Within ML-r²SCAN, orthorhombic Mg₃TaFeSiPt₅ (Pmm2) is found to have a plasma frequency of 3.11 eV.

monoclinic intermetallic Zr₃Nb₃AlIn₂ (P2₁) was studied in ML-r²SCAN, where its plasma frequency equals 2.41 eV.

monoclinic intermetallic Ti₅VZn₄ (C2/m) was studied in ML-r²SCAN, where its plasma frequency equals 1.85 eV.

Within ML-r²SCAN, orthorhombic LaPdGa₂Si (lanthanum palladium gallium silicide) (Imm2) is found to have a plasma frequency of 4.10 eV.

Within ML-r²SCAN, BaPt2ZnSn (C2/m) is found to have a plasma frequency of 3.85 eV.

orthorhombic Sr₂NiGe₃ (strontium nickel germanide) (Fmmm) was studied in ML-r²SCAN, where its plasma frequency equals 3.01 eV.

Within ML-r²SCAN, orthorhombic intermetallic Sc₃ZrCu (Cmcm) is found to have a plasma frequency of 2.36 eV.

PtAg2Au2Zn (Pmc21) was studied in ML-r²SCAN, where its plasma frequency equals 6.32 eV.